Surrogate-model predictions

wurtzite AlN, Co_i defect in the first coordination shell of the Zn_Al substitutional defect | ML-predicted HSE06 (remark: shallow levels aren't counted) | E(+2/+1) − E_VBM: 0.75 eV
cuprite Cu2O, Mn atom at an interstitial site beside a La atom occupying a Cu site | ML-HSE06 (remark: shallow levels aren't counted) | transition level above valence band (+4/+3): 0.12 eV
quartz (SiO2) [P3221], complex of the Ga_Si substitutional defect and one Sn atom in place of a host Si atom at nearest-neighbour separation | ML-predicted HSE06 (remark: shallow levels aren't counted) | thermodynamic +1/0 level above the valence band: 0.16 eV
monoclinic ZrO₂ [No. 14], complex formed by a vanadium interstitial defect and a carbon substitutional on oxygen | surrogate HSE06 (remark: shallow levels aren't counted) | transition level above valence band (+3/+1): 2.35 eV
hafnon, HfSiO4, Sr on the Hf sublattice adjacent to La occupying one Hf site | ML-HSE06 (remark: shallow levels aren't counted) | +1/0 charge-state transition energy above the VBM: 0.25 eV
ZnTe [F-43m], As on Te's site next to Ti on Zn's site | ML-predicted HSE06 (remark: shallow levels aren't counted) | location of ε(+1/0) above the valence band edge: 0.8 eV
monoclinic HfO2, Si_Hf substitutional defect with the Li_i defect as its nearest neighbour | ML-HSE06 (remark: shallow levels aren't counted) | thermodynamic +1/0 level above the valence band: 4.52 eV
h-BN [P63/mmc], nearest-neighbour configuration of the Na interstitial and the C_B substitutional defect | ML-estimated HSE06 (remark: shallow levels aren't counted) | 0/-1 level relative to the VBM: 5.21 eV